{"formula": "RbHg2Zn2As3", "sg": "Cm", "case": "(20-1) surface", "xc": "ML-r2SCAN+rVV10", "surface formation energy [J m⁻²]": 0.49}
{"formula": "Sn₃BN₅", "sg": "Amm2", "case": "(120) surface", "xc": "ML-LDA", "surface formation energy [J m⁻²]": 1.24}